Machine-learning estimates, not calculations

Ni(111) on NbB(111) (CrB structure) by estimated r²SCAN+rVV10 (remark: this method has passed no lab check, and failed one on pairs that react) => work of separation 4.6 J m-2